Within ML-HSE06, a Sb atom occupying a Te lattice site in tetragonal AgCuInGaTe4 in I-4, tetragonal (remark: further charges may be stable) is found to have a (0/-) level relative to the valence band maximum of 0.18 eV.
Within ML-r2SCAN+rVV10 with HSE06 band edges, a Li atom occupying a Zn lattice site in cubic ordered Cd0.875Zn0.125Te in F-43m, cubic (remark: further charges may be stable) is found to have a (0/-) level relative to the valence band maximum of 0.06 eV.
Within ML-r2SCAN with HSE06 band edges, a N atom occupying a S lattice site in rhombohedral CdGa4As4S in R3m, rhombohedral (remark: further charges may be stable) is found to have a (0/-) level relative to the valence band maximum of 0.03 eV.
Within ML-DD-RSH-CAM, interstitial H in CaAgAs in Pnma (remark: further charges may be stable) is found to have a (0/-) level relative to the valence band maximum of 0.10 eV.
A F self-interstitial in monoclinic RaAu2F8 in P21/c, monoclinic was studied in ML-HSE06 (remark: further charges may be stable), where its (0/-) level relative to the valence band maximum equals 2.04 eV.
Within ML-r2SCAN with HSE06 band edges, interstitial N in MgSiN2 in Pna21 (remark: further charges may be stable) is found to have a (0/-) level relative to the valence band maximum of 2.69 eV.
Within ML-r2SCAN+rVV10 with HSE06 band edges, Ga on Ge's site in SrGeS3 in Pnma (remark: further charges may be stable) is found to have a (0/-) level relative to the valence band maximum of 0.54 eV.
Within ML-HSE06, N on O's site in BiInO3 in Pna21 (remark: further charges may be stable) is found to have a (0/-) level relative to the valence band maximum of 1.09 eV.
Within ML-DD-RSH-CAM, H at an interstitial site in tetragonal AlTaO4 (aluminum orthotantalate) in I41md, tetragonal (remark: further charges may be stable) is found to have a (0/-) level relative to the valence band maximum of 5.36 eV.
An As atom occupying an O lattice site in orthorhombic Ca2SnO4 (dicalcium stannate) in Pmc21, orthorhombic was studied in ML-DD-RSH-CAM (remark: further charges may be stable), where its (0/-) level relative to the valence band maximum equals 4.17 eV.
Within ML-HSE06, an In atom occupying a Cd lattice site in tetragonal MgCdZn2Te4 in I-42m, tetragonal (remark: further charges may be stable) is found to have a (0/-) level relative to the valence band maximum of 2.03 eV.
V vacancy in GeV3O9 in P4212 was studied in ML-r2SCAN with HSE06 band edges (remark: further charges may be stable), where its (0/-) level relative to the valence band maximum equals 1.36 eV.
Within ML-DD-RSH-CAM, an O vacancy in orthorhombic Dy3Lu5O12 in Pmna, orthorhombic (remark: further charges may be stable; 4f levels left out) is found to have a (0/-) level relative to the valence band maximum of 6.38 eV.
Within ML-r2SCAN with HSE06 band edges, an Al atom occupying a Si lattice site in orthorhombic CaMgSiS4 in Pnma, orthorhombic (remark: further charges may be stable) is found to have a (0/-) level relative to the valence band maximum of 0.86 eV.
A Sn vacancy in cubic Zn26SnS27 in F-43m, cubic was studied in ML-r2SCAN+rVV10 with HSE06 band edges (remark: further charges may be stable), where its (0/-) level relative to the valence band maximum equals 0.57 eV.
Within ML-HSE06, a N vacancy in monoclinic N4Ge in Cm, monoclinic (remark: further charges may be stable) is found to have a (0/-) level relative to the valence band maximum of 2.14 eV.
Hf vacancy in HfZrO4 in Cmmm was studied in ML-r2SCAN with HSE06 band edges (remark: further charges may be stable), where its (0/-) level relative to the valence band maximum equals 1.13 eV.
Within ML-HSE06, a S self-interstitial in monoclinic Cs2La2CeS6 in C2/m, monoclinic (remark: further charges may be stable) is found to have a (0/-) level relative to the valence band maximum of 2.05 eV.
Within ML-HSE06, a Mg atom occupying an Al lattice site in tetragonal Al2SiTe in I-42d, tetragonal (remark: further charges may be stable) is found to have a (0/-) level relative to the valence band maximum of 0.50 eV.
A Sr antisite on the Er site in monoclinic SrEr2O4 in C2/c, monoclinic was studied in ML-r2SCAN with HSE06 band edges (remark: further charges may be stable; 4f levels left out), where its (0/-) level relative to the valence band maximum equals 1.03 eV.
Within ML-r2SCAN+rVV10 with HSE06 band edges, Fe on Mg's site in Mg2Cd2Te3Se in C2 (remark: further charges may be stable) is found to have a (0/-) level relative to the valence band maximum of 2.28 eV.
S on Br's site in PrOBr in P4/nmm was studied in ML-HSE06 (remark: further charges may be stable; 4f levels left out), where its (0/-) level relative to the valence band maximum equals 1.83 eV.
A Cr atom occupying a Sb lattice site in tetragonal CaBeSi2Sb4 in I-4, tetragonal was studied in ML-r2SCAN with HSE06 band edges (remark: further charges may be stable), where its (0/-) level relative to the valence band maximum equals 0.39 eV.
Within ML-HSE06, a Na atom occupying a Ca lattice site in orthorhombic CaSO4 (anhydrous calcium sulfate) in Cmcm, orthorhombic (remark: further charges may be stable) is found to have a (0/-) level relative to the valence band maximum of 0.68 eV.
Within ML-HSE06, a F self-interstitial in monoclinic EuMoO4F in P21/c, monoclinic (remark: further charges may be stable) is found to have a (0/-) level relative to the valence band maximum of 1.72 eV.
Within ML-r2SCAN with HSE06 band edges, H at an interstitial site in monoclinic Sr(SCN)2 (strontium thiocyanate) in C2/c, monoclinic (remark: further charges may be stable) is found to have a (0/-) level relative to the valence band maximum of 2.64 eV.
A Sr atom occupying a Cs lattice site in defect pyrochlore CsTaTeO6 in Imma, orthorhombic was studied in ML-DD-RSH-CAM (remark: further charges may be stable), where its (0/-) level relative to the valence band maximum equals 4.74 eV.
Within ML-r2SCAN with HSE06 band edges, a Zn antisite on the Ca site in triclinic CaNbZn2AsO8 in P-1, triclinic (remark: further charges may be stable) is found to have a (0/-) level relative to the valence band maximum of 4.26 eV.
A N atom occupying an O lattice site in orthorhombic SrBiO2Br in Cmcm, orthorhombic was studied in ML-HSE06 (remark: further charges may be stable), where its (0/-) level relative to the valence band maximum equals 1.51 eV.
A Li atom occupying a Zn lattice site in rhombohedral ZnAlSbTe in R3m, rhombohedral was studied in ML-HSE06 (remark: further charges may be stable), where its (0/-) level relative to the valence band maximum equals 0.04 eV.
Within ML-r2SCAN with HSE06 band edges, a Ni atom occupying a F lattice site in monoclinic CaAlF5 (calcium pentafluoroaluminate) in C2/c, monoclinic (remark: further charges may be stable) is found to have a (0/-) level relative to the valence band maximum of 6.77 eV.
Within ML-HSE06, N on Te's site in Li4TeO5 in P-1 (remark: further charges may be stable) is found to have a (0/-) level relative to the valence band maximum of 2.22 eV.